| Crystal | Space group | System | Method | Remark | Result |
|---|---|---|---|---|---|
| In0.375Al0.4375Ga0.1875N/In0.375Ga0.625N on GaN(0001) | - | - | ML-HSE06+SOC | this method failed a lab check | conduction-band offset (In0.375Ga0.625N minus In0.375Al0.4375Ga0.1875N) -0.41 eV |
| P63/mmc Ru(0001) on R-3m NaN3(11-20), fit 2 | - | - | ML-r2SCAN+rVV10 with HSE06 band edges | this method failed a lab check | electron injection barrier 2.10 eV |
| Na3SbO3 | #217 | Mg_Na, in the growth environment that most promotes this defect | ML-r2SCAN with HSE06 band edges | further charges may be stable | energy of defect formation with the Fermi level at the gap centre 1.10 eV |
| ZrTiZn2N4 | Pna21 | - | ML-r²SCAN | - | ε_elec from r2SCAN 6.91 |
| β-In0.5Al0.5GaO3/β-Al0.25In0.5Ga1.25O3 heterojunction, coherently strained to (010)-oriented β-Al0.5In0.25Ga1.25O3 | - | - | an ML model of a dielectric-dependent hybrid+SOC | this method failed a lab check | conduction-band offset (β-Al0.25In0.5Ga1.25O3 minus β-Al0.5In0.5GaO3) -0.18 eV |
| LiCu10SbRh4 | #115 | - | ML-r²SCAN | - | predicted band gap 0.00 eV |
| pirquitasite (Ag2SnZnS4) | #82 | (100) surface | ML-r2SCAN+rVV10 | - | surface energy γ 0.73 J/m^2 |
| Pm-3m RbCaF3(110) on P4mm BaTiO3(210) | - | - | ML-r2SCAN+rVV10 | this method failed a lab check | separation work 1.61 J/m^2 |
| GaS | Pnnm | Ba on Ga's site | an ML model of the study of a defect (r2SCAN, against HSE06's band edges) | further charges may be stable | defect formation enthalpy at mid-gap EF under the growth conditions most favourable to the defect 3.50 eV |
| Fm-3m ZrO2(111) on Fm-3m ZrO2(111), fit 2 | - | - | ML-r2SCAN+rVV10 with HSE06 band edges | - | valence-band offset (film minus the substrate) 0.03 eV |
| Rb2PaWO6 | #225 | (211) surface | ML-r²SCAN | - | r2SCAN-calculated adsorption energy E_ads for CH3 0.03 eV |
| glassy 46.5Ta2O5–42.5SiO2–11Bi2O3 (mol%) | - | - | ML-r2SCAN+rVV10 | a learned potential made the glass | ΔEf -2.84 eV atom⁻¹ |
| Mg6Zr12Ga2Cu3Ag3Bi10 | #164 | - | ML-r²SCAN | - | shear modulus 40.0 GPa |
| La5Al3 | #140 | (100) surface | ML-r²SCAN | - | surface energy γ 0.88 J/m^2 |
| HfPtSn | #216 | (110) surface | ML-r²SCAN | - | surface energy γ 2.02 J/m^2 |
| RhPt2 | #164 | (01-13) surface | ML-RPBE | - | energy of adsorption of CO (GGA-RPBE) -1.63 eV |
| AuAlTe2 | #63 | - | ML-HSE | - | predicted band gap 1.02 eV |
| fcc Au(110)/apatite Ca5P3O12F(11-20) interface | - | - | ML-r2SCAN+rVV10 | this method failed a lab check | separation work 0.65 J/m^2 |
| Zr3TiSe6S2O24 | #14 | - | ML-r2SCAN+rVV10 | - | E_f -1.89 eV atom⁻¹ |
| cubic YMg(111)/rhombohedral MgCN2(01-12) interface | - | - | ML-r2SCAN+rVV10 | this method failed a lab check | separation work 0.83 J/m^2 |
| tetragonal CuBSe2(101)/tetragonal CuInS2(110) interface | - | - | ML-r2SCAN+rVV10 with HSE06 band edges | - | valence-band offset (CuBSe2 minus CuInS2) 0.36 eV |
| BiTaSe4 | #12 | - | ML-r2SCAN+rVV10 | - | bulk modulus 32.8 GPa |
| SiO2/HfO2 (amorphous, oxide dipole layer with Zr/Te = 75/25) | - | - | ML-r²SCAN | a learned potential made the glass; this method failed a lab check; the HfO2 is largely crystalline | ΔVth -0.308 V |
| ErGa3 on a β-Ga2O3(001) substrate | - | - | ML-r²SCAN | - | interfacial energy -0.86 J/m^2 |
| ScCu on a GaN(000-1) substrate | - | - | ML-r2SCAN with HSE06 band edges | this method failed a lab check | electron injection barrier 0.23 eV |
| amorphous Fe54Ti28Ba10Sr8 oxide | - | - | ML-r²SCAN | a learned potential made the glass | static k value 17.1 |
| glassy 70.2SiO2–19La2O3–10.7TiO2 (mol%) | - | - | ML-r²SCAN | a learned potential made the glass | formation energy E_f -3.22 eV atom⁻¹ |
| C2/m NbSb2(001) on Pnma NdScO3(100) | - | - | ML-r2SCAN+rVV10 | this method failed a lab check | separation work 1.70 J/m^2 |
| Ni2CuZn9 | P-1 | - | ML-r²SCAN | - | unscreened plasma frequency 6.49 eV |
| Y-doped Al at 800 K | - | - | ML-r²SCAN | - | free energy of grain boundary segregation -0.91 eV |
| Sc3B3WO12 | #2 | - | ML-r2SCAN and HSE06 | - | high-frequency dielectric constant ε∞ 3.92 |
| Tl2NpTe3 | #12 | - | ML-r2SCAN+rVV10 | - | hole effective mass 0.76 m0 |